Machine-learning estimates, not calculations

The N_O–Na_Hf pair in hafnon (hafnium silicate) was studied in ML-hybrid DFT (HSE06), where its binding energy (N_O^0 + Na_Hf^2- ⇌ (N_O–Na_Hf)^2-, > 0 is attractive) equals 1.39 eV. Within ML-predicted hybrid DFT (HSE06), Al on Y's site next to Li on Y's site in cubic Y2O3 in Ia-3 (remark: shallow levels aren't counted) is found to have a donor level (1+/0) above E_v of 0.99 eV. Cd migration by the vacancy mechanism in Al2O3 in C2/m (θ-phase, on Al's site, paired with a vacancy of Al, charge -4) was studied in ML-estimated DFT (r2SCAN), where its migration barrier equals 2.4 eV. Within ML-estimated hybrid DFT (HSE06), the Ge_In–Co_i pair in ZB indium phosphide is found to have a binding energy (neutral pair from neutral constituents, > 0 is attractive) of -0.3 eV.